Surrogate-model predictions

Compound, Space group, System, Functional, Remark, Result
Cu2O, Pn-3m, "interstitial scandium (Sc_i) diffusion, cuprite, 3+ charge state", estimated r²SCAN, -, migration barrier 0.82 eV
β-Si3N4, P63/m, interstitial Cr next to interstitial H, ML-estimated HSE, -, "pairing energy ((Cr_i–H_i)³⁺ from Cr_i²⁺ + H_i⁺, energy released on pairing) -1.14 eV"
cubic InP, F-43m, sulfur substitutional on phosphorus neighboring an oxygen interstitial (S_P–O_i), estimated HSE, -, "pairing energy ((S_P–O_i)⁺ from S_P⁺ + O_i⁰, energy released on pairing) 0.14 eV"
B4 ZnO, -, barium substitutional on zinc neighboring a tantalum substitutional on zinc (Ba_Zn–Ta_Zn), ML-estimated HSE, -, "pairing energy (E_F at midgap, energy released on pairing) 0.11 eV"
wurtzite AlN, P63mc, tin substitutional on aluminum neighboring a zirconium substitutional on aluminum (Sn_Al–Zr_Al), estimated HSE, -, "pairing energy ((Sn_Al–Zr_Al)⁻ from Sn_Al⁻ + Zr_Al⁰, energy released on pairing) 1.15 eV"
zinc-blende GaAs, -, lithium substitutional on gallium neighboring a magnesium substitutional on gallium (Li_Ga–Mg_Ga), ML-estimated HSE, shallow levels aren't counted, acceptor ionization energy (0/−) 0.1 eV
SnO2, P42/mnm, "interstitial tungsten (W_i) diffusion, rutile, 4+ charge state", ML-estimated r²SCAN, -, migration barrier 1.49 eV
zinc-blende AlAs, -, indium substitutional on aluminum neighboring a rhenium substitutional on aluminum (In_Al–Re_Al), estimated HSE, shallow levels aren't counted, acceptor ionization energy (0/−) 1.94 eV
alpha-Al2O3, -, copper interstitial neighboring a hydrogen interstitial (Cu_i–H_i), estimated HSE, -, "pairing energy ((Cu_i–H_i)²⁻ from Cu_i⁻ + H_i⁻, energy released on pairing) 0.32 eV"
monoclinic HfO2, P21/c, Lu on Hf's site next to interstitial Cr, ML-estimated HSE, -, "pairing energy ((Lu_Hf–Cr_i)²⁻ from Lu_Hf⁻ + Cr_i⁻, energy released on pairing) -0.05 eV"
monoclinic ZrO2, -, arsenic substitutional on zirconium neighboring an oxygen self-interstitial (As_Zr–O_i), ML-estimated HSE, -, "pairing energy ((As_Zr–O_i)⁻ from As_Zr⁺ + O_i²⁻, energy released on pairing) 0.88 eV"
ceria (CeO2), Fm-3m, Nb on Ce's site next to interstitial Fe, estimated HSE, -, "pairing energy ((Nb_Ce–Fe_i)⁴⁺ from Nb_Ce⁺ + Fe_i³⁺, energy released on pairing) 0.27 eV"
MoS2, P63/mmc, "Sb migration by the interstitial mechanism, bulk 2H, charge +1", ML-predicted HSE, -, migration barrier 0.88 eV
TiO2, I41/amd, "vacancy-assisted diffusion of substitutional iodine on oxygen sites, anatase, 3+ charge state", ML-HSE, -, migration barrier 2.33 eV
HfZrO4, Pc, "arsenic substitutional on zirconium neighboring a nitrogen substitutional on oxygen (As_Zr–N_O), atomically ordered alloy", estimated HSE, -, "pairing energy ((As_Zr–N_O)⁶⁺ from As_Zr⁺ + N_O⁵⁺, energy released on pairing) 0.72 eV"
diamond cubic Si, Fd-3m, Bi on Si's site next to interstitial Cl, surrogate HSE, -, "pairing energy (E_F at midgap, energy released on pairing) -0.37 eV"
SiO2, P3221, "interstitial strontium (Sr_i) diffusion, α-quartz, 2+ charge state", ML-HSE, -, migration barrier 0.36 eV
4H-SiC, -, vanadium substitutional on silicon neighboring a copper interstitial, estimated HSE, -, "pairing energy (neutral defects, energy released on pairing) 2.05 eV"
bixbyite In2O3, -, carbon substitutional on oxygen neighboring a sodium interstitial (C_O–Na_i), estimated HSE, shallow levels aren't counted, acceptor ionization energy (0/−) 2.6 eV
SiGe, F-43m, "interstitial selenium (Se_i) diffusion, ordered zinc-blende, 1+ charge state", estimated HSE, -, migration barrier 1.43 eV
HfSiO4, I41/amd, F on O's site next to Si on Hf's site, ML-estimated HSE, -, "pairing energy ((F_O–Si_Hf)⁰ from F_O⁺ + Si_Hf⁻, energy released on pairing) 1.22 eV"
TiC, Fm-3m, "vacancy-assisted diffusion of substitutional ruthenium on carbon sites, rock-salt", ML-r²SCAN, -, migration barrier 4.82 eV
Si2N2O, Cmc21, "interstitial copper (Cu_i) diffusion, orthorhombic, 1- charge state", ML-estimated HSE, -, migration barrier 0.41 eV
C-type yttrium oxide, -, substitutional Mn on the Y site neighboring a H interstitial defect, surrogate HSE, shallow levels aren't counted, (0/2−) defect level above the top of the valence band 3.96 eV